Estimated by a model fitted to DFT

AlTi4N3(0001)/Pd3Te2(110) by estimated r²SCAN+rVV10 -> interfacial work of separation 4.01 J/m²
Fm-3m Cs2SnCl6(111) on R-3m KNdS2(0001) by estimated r²SCAN+rVV10 -> interfacial work of separation 0.31 J/m²
C2/m Ni3Sn4(100) on P-31m Ta2N(10-10) by estimated r²SCAN+rVV10 -> interfacial work of separation 3.53 J/m²
Al(111)/AlP(110) by estimated r²SCAN+rVV10 (remark: this method failed a lab check: work of separation) -> interfacial work of separation 0.96 J/m²
YI3(0001)/RbLaSe2(0001) by estimated r²SCAN+rVV10 -> interfacial work of separation 0.15 J/m²
La2SiO5(100)/TiAl(101) interface by estimated r²SCAN+rVV10 (remark: this method failed a lab check: a work of adhesion's change between two substrates) -> interfacial work of separation 1.39 J/m²
HfO2(011) [Pbca]/HfS3(001) by estimated r²SCAN+rVV10 -> interfacial work of separation 0.44 J/m²
ZrGe2(010)/Ni2Si(001) by estimated r²SCAN+rVV10 -> interfacial work of separation 3.54 J/m²
Co2B(101)/Ca2SiO4(100) by estimated r²SCAN+rVV10 (remark: this method failed a lab check: work of separation) -> interfacial work of separation 1.15 J/m²
Hf3AlN(001)/Cr3Si(110) by estimated r²SCAN+rVV10 -> interfacial work of separation 4.55 J/m²
α-W(111)/Hf3Si2(111) by estimated r²SCAN+rVV10 -> interfacial work of separation 4.56 J/m²
LaCu2(10-11)/CoGa(110) by estimated r²SCAN+rVV10 -> interfacial work of separation 2.66 J/m²
RbAlF4(100)/B6As(01-12) by estimated r²SCAN+rVV10 -> interfacial work of separation 0.89 J/m²
Pm-3n W(110) on P-6m2 WN(0001) by estimated r²SCAN+rVV10 -> interfacial work of separation 6.62 J/m²
NaBr(100)/BaS(100) by estimated r²SCAN+rVV10 -> interfacial work of separation 0.29 J/m²
PdCu3(111)/Sb2Te3(0001) by estimated r²SCAN+rVV10 (remark: this method failed a lab check: work of separation) -> interfacial work of separation 1.16 J/m²
Pt(111) on OsB2(110) (ruthenium diboride structure) by estimated r²SCAN+rVV10 (remark: this method has passed no lab check, and failed one on pairs that react) -> interfacial work of separation 4.14 J/m²
Cs(110)/AuZn(100) by estimated r²SCAN+rVV10 -> interfacial work of separation 1.01 J/m²
Fddd TiGe2(001) on Pm-3m Ni3Ge(110) by estimated r²SCAN+rVV10 -> interfacial work of separation 4.3 J/m²
AlAs(110)/LaOF(100) by estimated r²SCAN+rVV10 -> interfacial work of separation 1.85 J/m²
MgAl2O4(110)/LaRhO3(001) by estimated r²SCAN+rVV10 -> interfacial work of separation 2.94 J/m²
LaPd3(100)/HfW2(100) by estimated r²SCAN+rVV10 -> interfacial work of separation 4.73 J/m²
WC(11-20)/CdAs2O6(10-12) by estimated r²SCAN+rVV10 (remark: this method failed a lab check: work of separation) -> interfacial work of separation 2.27 J/m²
Ni(111)/Sr2NBr(0001) by estimated r²SCAN+rVV10 (remark: this method failed a lab check: work of separation) -> interfacial work of separation 0.54 J/m²